{"formula": "orthorhombic Er2Cd3B2O9", "sg": "Fmm2", "xc": "ML-r²SCAN", "isotopically pure average lattice thermal conductivity at 300 K (r2SCAN, BTE) [W/(m·K)]": 2.09}
{"formula": "rhombohedral SrBi2ZrO6 (strontium bismuth zirconium oxide)", "sg": "R3", "case": "temp. 300 K", "xc": "ML-r²SCAN", "phonon thermal conductivity of the isotopically pure crystal [W/(m·K)]": 1.57}
{"formula": "DyCrTeO6", "sg": "P-31c", "case": "at 300 K", "xc": "ML-r2SCAN+U", "phonon thermal conductivity of the isotopically pure crystal [W/(m·K)]": 11.9}
{"formula": "α-LiAlSi2O6", "xc": "ML-r²SCAN", "isotopically pure average lattice thermal conductivity at 300 K (r2SCAN, BTE) [W/(m·K)]": 5.3}
{"formula": "cubic ScB3N4", "sg": "P-43m", "case": "temperature: 300", "xc": "ML-r²SCAN", "isotopically pure average lattice thermal conductivity at 300 K (r2SCAN, BTE) [W/(m·K)]": 37}
{"formula": "tetragonal MnZn2F8 (manganese zinc fluoride)", "sg": "I-42m", "case": "temp. 300 K", "xc": "ML-r2SCAN+U", "phonon thermal conductivity of the isotopically pure crystal [W/(m·K)]": 2.63}
{"formula": "tetragonal Hg2CdZnS4 (mercury cadmium zinc sulfide)", "sg": "I-4", "case": "temp. 300 K", "xc": "ML-r2SCAN+rVV10", "phonon thermal conductivity of the isotopically pure crystal [W/(m·K)]": 0.79}
{"formula": "trigonal SnSiS3", "sg": "P-31m", "case": "temp. 300 K", "xc": "ML-r2SCAN+rVV10", "phonon thermal conductivity of the isotopically pure crystal [W/(m·K)]": 2.16}
{"formula": "monoclinic K2PbCr2O8 (potassium lead chromium oxide)", "sg": "Cm", "case": "temp. 300 K", "xc": "ML-r²SCAN", "phonon thermal conductivity of the isotopically pure crystal [W/(m·K)]": 0.70}
{"formula": "tetragonal AgGaSnSe4 (silver gallium tin selenide)", "sg": "I-4", "xc": "ML-r²SCAN", "isotopically pure average lattice thermal conductivity at 300 K (r2SCAN, BTE) [W/(m·K)]": 2.14}
{"formula": "CaPdFe14O16", "sg": "Pmmm", "case": "at 300 K", "xc": "ML-r²SCAN", "phonon thermal conductivity of the isotopically pure crystal [W/(m·K)]": 6.6}
{"formula": "tetragonal Ni2Cd3S5 (nickel cadmium sulfide)", "sg": "I-4m2", "xc": "ML-r²SCAN", "isotopically pure average lattice thermal conductivity at 300 K (r2SCAN, BTE) [W/(m·K)]": 6.7}
{"formula": "Ti2Ni2AlSb", "sg": "I-42d", "xc": "ML-r2SCAN+rVV10", "isotopically pure average lattice thermal conductivity at 300 K (r2SCAN, BTE) [W/(m·K)]": 15.8}
{"formula": "monoclinic CaMgC3 (calcium magnesium carbide)", "sg": "Pc", "xc": "ML-r2SCAN+rVV10", "isotopically pure average lattice thermal conductivity at 300 K (r2SCAN, BTE) [W/(m·K)]": 7.9}
{"formula": "MgSb2H4F16", "sg": "P-1", "case": "at 300 K", "xc": "ML-r2SCAN+rVV10", "phonon thermal conductivity of the isotopically pure crystal [W/(m·K)]": 1.19}
{"formula": "triclinic KSi2Ge4N7", "sg": "P-1", "xc": "ML-r2SCAN+rVV10", "isotopically pure average lattice thermal conductivity at 300 K (r2SCAN, BTE) [W/(m·K)]": 13.6}
{"formula": "monoclinic CsCu3HfS4 (cesium copper hafnium sulfide)", "sg": "P21/m", "xc": "ML-r2SCAN+rVV10", "isotopically pure average lattice thermal conductivity at 300 K (r2SCAN, BTE) [W/(m·K)]": 0.79}
{"formula": "monoclinic YAl3Sb4 (yttrium aluminum antimonide)", "sg": "Cm", "xc": "ML-r²SCAN", "isotopically pure average lattice thermal conductivity at 300 K (r2SCAN, BTE) [W/(m·K)]": 5.9}
{"formula": "orthorhombic GdYS3 (gadolinium yttrium sulfide)", "sg": "Pnma", "xc": "ML-r2SCAN+rVV10", "isotopically pure average lattice thermal conductivity at 300 K (r2SCAN, BTE) [W/(m·K)]": 1.75}
{"formula": "monoclinic HgSb2S4", "sg": "C2/m", "xc": "ML-r2SCAN+D4", "isotopically pure average lattice thermal conductivity at 300 K (r2SCAN, BTE) [W/(m·K)]": 1.36}
{"formula": "monoclinic SrCaB12O8N8", "sg": "C2", "case": "temperature: 300", "xc": "ML-r²SCAN", "isotopically pure average lattice thermal conductivity at 300 K (r2SCAN, BTE) [W/(m·K)]": 10.3}
{"formula": "tetragonal BGaP2", "sg": "I-42d", "xc": "ML-r2SCAN+rVV10", "isotopically pure average lattice thermal conductivity at 300 K (r2SCAN, BTE) [W/(m·K)]": 83}
{"formula": "triclinic FeNbO3 (iron niobium oxide)", "sg": "P-1", "case": "temp. 300 K", "xc": "ML-r2SCAN+U", "phonon thermal conductivity of the isotopically pure crystal [W/(m·K)]": 6.0}
{"formula": "tetragonal BaPr2CdS5 (barium praseodymium cadmium sulfide)", "sg": "I4/mcm", "case": "temp. 300 K", "xc": "ML-r²SCAN", "phonon thermal conductivity of the isotopically pure crystal [W/(m·K)]": 1.08}
{"formula": "monoclinic AlAsS", "sg": "P21/m", "case": "temp. 300 K", "xc": "ML-r2SCAN+rVV10", "phonon thermal conductivity of the isotopically pure crystal [W/(m·K)]": 10.1}
{"formula": "monoclinic CaBe3In4C4F4", "sg": "C2", "case": "temperature: 300", "xc": "ML-r2SCAN+rVV10", "isotopically pure average lattice thermal conductivity at 300 K (r2SCAN, BTE) [W/(m·K)]": 4.7}
{"formula": "monoclinic Cs2Sn2S5 (cesium tin sulfide)", "sg": "C2/c", "case": "temp. 300 K", "xc": "ML-r2SCAN+rVV10", "phonon thermal conductivity of the isotopically pure crystal [W/(m·K)]": 0.61}
{"formula": "rhombohedral Al3Cd3As5Se5", "sg": "R3m", "xc": "ML-r²SCAN", "isotopically pure average lattice thermal conductivity at 300 K (r2SCAN, BTE) [W/(m·K)]": 4.3}
{"formula": "CsMgNpS3", "sg": "Cmcm", "case": "at 300 K", "xc": "ML-r2SCAN+rVV10", "phonon thermal conductivity of the isotopically pure crystal [W/(m·K)]": 2.17}
{"formula": "triclinic C6H16B10", "sg": "P-1", "xc": "ML-r²SCAN", "isotopically pure average lattice thermal conductivity at 300 K (r2SCAN, BTE) [W/(m·K)]": 1.81}
{"formula": "orthorhombic Mg2In3As3Te2", "sg": "Imm2", "xc": "ML-r2SCAN+rVV10", "isotopically pure average lattice thermal conductivity at 300 K (r2SCAN, BTE) [W/(m·K)]": 7.5}
{"formula": "orthorhombic InGeSiAs", "sg": "I212121", "case": "temp. 300 K", "xc": "ML-r2SCAN+rVV10", "phonon thermal conductivity of the isotopically pure crystal [W/(m·K)]": 17.4}